Estimated by a model fitted to DFT

Crystal	Theory	Remark	Work of separation [J/m²]
P-4m2 AlInAs2(100) [zincblende (110)] on P-4m2 AlInP2(112) [zincblende (110)]	surrogate r2SCAN+rVV10	-	1.96
BaZnOS (001) with a Bi (01-15) overlayer	surrogate r2SCAN+rVV10	this method failed a lab check: work of separation	0.37
P63/mcm Ti5Si3(0001) on P-3m1 SnS2(0001)	surrogate r2SCAN+rVV10	this method failed a lab check: work of separation	3.89
Ge$_{2}$ON$_{2}$ (010) with a K$_{2}$S (111) overlayer	surrogate r2SCAN+rVV10	-	1.14
film of rhombohedral CaCO3 (21-34) on tetragonal Cu2ZnGeS4 (110)	surrogate r2SCAN+rVV10	-	0.66
ZnAl$_{2}$O$_{4}$ (100) with a Sr$_{2}$Nb$_{2}$O$_{7}$ (010) overlayer	surrogate r2SCAN+rVV10	-	1.21
Pmn21 Cu2HgSiSe4(010) on Pmn21 Ag3PSe4(010)	surrogate r2SCAN+rVV10	-	0.48
I-43d Y2C3(110) on Fm-3m Pd(111)	surrogate r2SCAN+rVV10	-	3.35
Hf$_{3}$Al$_{3}$C$_{5}$ (0001) with a CuAu$_{3}$ (110) overlayer	surrogate r2SCAN+rVV10	-	3.05
TaAs$_{2}$ (20-1) with an YH$_{2}$ (111) overlayer	surrogate r2SCAN+rVV10	-	2.1
Im-3m Cr(100) on P4/nmm BaZrN2(001)	surrogate r2SCAN+rVV10	this method failed a lab check: work of separation	1.14
AlSb (100) with a Ca$_{4}$As$_{2}$O (001) overlayer	surrogate r2SCAN+rVV10	-	1.02
GeS (100) with a NbRu (101) overlayer	surrogate r2SCAN+rVV10	this method failed a lab check: work of separation	2.1
HoMg (100) with a HoHg (110) overlayer	surrogate r2SCAN+rVV10	-	2.06
ZnSb$_{2}$O$_{6}$ (100) with a ScN (100) overlayer	surrogate r2SCAN+rVV10	-	1.37
TiC (100) with a ZrSi$_{2}$ (021) overlayer	surrogate r2SCAN+rVV10	-	2.44